Learned estimates of DFT results (not simulated directly).

With ML-r2SCAN meta-GGA, we obtain for Er3Rh7Si4 (space group C2/m, No. 12) an absorptive part of the interband relative permittivity at 1 eV of 36.

With ML-r2SCAN meta-GGA, we obtain for CaIrAuGa2 (space group P4/nmm) a predicted energy gap including spin-orbit interaction of 0.0 eV.

With ML-r2SCAN+rVV10, we obtain for TaTi2B6 (space group P-31m, No. 162) a total magnetic moment per atom of 0.00 μB/atom.

With ML-r2SCAN meta-GGA, we obtain for VZn4Pt3 (space group I4/mmm, No. 139) an elastic stiffness C11 of 248 GPa.

With ML-r2SCAN meta-GGA, we obtain for MgPt5In7 (space group Imm2, No. 44) a lowest unscreened intraband plasma energy over electric-field directions of 3.2 eV.

Calculations on LiMg2AlTe4 (space group I-42m, No. 121) with ML-r2SCAN+rVV10 and r2SCAN yield a polaronic hole mass of 1.0 m₀.

With ML-r2SCAN meta-GGA, we obtain for Sr3Li4P2 (space group C2/m, No. 12) an absorptive part of the interband relative permittivity at 0.75 eV of 7.

Calculations on interstitial O in PbCO3 (space group P21/m) (in the growth that favours it most) with ML-r2SCAN with HSE06 band edges (remark: further charges may be stable) yield an E_f(q = +2, EF = E_VBM) of 1.5 eV.

With ML-r2SCAN+rVV10, we obtain for TeN2 (space group C2, No. 5) a centroid of the phonon DOS of 449 cm⁻¹.

Calculations on P6/mmm ThNi2(10-10) on top of P-4m2 InGaAs2(001) [zincblende (100)] with ML-r2SCAN+rVV10 yield an interface dipole potential step ΔV of 0.2 eV.

Calculations on NiLaFeO4 (space group I4mm, No. 107) with ML-r2SCAN+U yield a bulk modulus B of 178 GPa.

With ML-r2SCAN meta-GGA, we obtain for Mg2Sb2O7 (space group Fd-3m, No. 227) a predicted direct band gap with SOC of 2.3 eV.

With ML-r2SCAN meta-GGA, we obtain for Pb2Ta2O7 (space group Cmc21, No. 36) a transverse sound velocity of 2.5 km s⁻¹.

With ML-r2SCAN meta-GGA, we obtain for Ba4Pd3Zn (space group Pmm2, No. 25) an absorptive part of the interband relative permittivity at 1.5 eV of 16.

Calculations on V4MnCr (space group C2/m, No. 12) with ML-r2SCAN meta-GGA yield a max. plasma freq. of 5.2 eV.

With ML-r2SCAN+rVV10, we obtain for Ra4OCl6 (space group P63mc, No. 186) (300 K) a κ_lat (grain size 100 nm) of 0.7 W/m-K.